V_Cd migration in CdSb2 [I4_122] (ion charge: 2, path: the easiest) was studied in ML-HSE06 on a learned potential's paths, where its migration barrier equals 0.87 eV.